| Formula | Space group | Functional | F_vib(100 K) [meV atom⁻¹] |
|---|---|---|---|
| Ga₂Al₄Sr₃Si₂O₁₆ | P-1, #2 | ML-r2SCAN | 79.6 |
| ZnGa2Se4 | P1 | ML-r2SCAN+rVV10 | 24.6 |
| Sr3In2P4 | C2/c | ML-r2SCAN+rVV10 | 25.6 |
| WFe₃O₆ | R3, #146 | ML-r2SCAN+U | 61.3 |
| Hg₃Zn₁₂Hf₂O₁₆ | I4/mmm, #139 | ML-r2SCAN | 49.2 |
| Tl₂MoO₁₀Cr₂ | Pnma, #62 | ML-r2SCAN | 62.0 |
| ZnAg₂SiTeSe₃ | Cm, #8 | ML-r2SCAN | 18.6 |
| PtSbCrO₆ | Pmmm, #47 | ML-r2SCAN | 77.0 |
| DyTiSi2O7 | C2 | ML-r2SCAN+U | 85.4 |
| Rh₅NiS₈ | F-43m, #216 | ML-r2SCAN+rVV10 | 42.1 |
| Ni₆Ca₆O₁₇ | P312, #149 | ML-r2SCAN | 68.9 |
| Sr3Co3SiS8 | P-1 | ML-r2SCAN+rVV10 | 35.2 |
| UKO₃ | R3c, #161 | ML-r2SCAN+U | 43.7 |
| CuNaPO₄ | C2/m, #12 | ML-r2SCAN | 79.1 |
| Ca₃Sb₂ | P-3m1, #164 | ML-r2SCAN+rVV10 | 17.6 |
| GaTlZnTeSe₃ | P1, #1 | ML-r2SCAN+rVV10 | 16.4 |
| KCsSb₂Te₆ | P1, #1 | ML-r2SCAN+rVV10 | 2.3 |
| Gd2Y4BeSn2Se12 | P21/m | ML-r2SCAN+rVV10 | 20.2 |
| BaAgP | P-62m | ML-r2SCAN | 14.7 |
| SrCoCr4O8 | I-4m2 | ML-r2SCAN+U | 69.9 |
| Pd₄NbTi | C2/m, #12 | ML-r2SCAN+rVV10 | 23.8 |
| CaGeP2 | Pmc21 | ML-r2SCAN+rVV10 | 37.7 |
| HfCoKS₃ | P2₁/m, #11 | ML-r2SCAN | 31.9 |
| Ni₃AgO₄ | P4₂/m, #84 | ML-r2SCAN | 60.0 |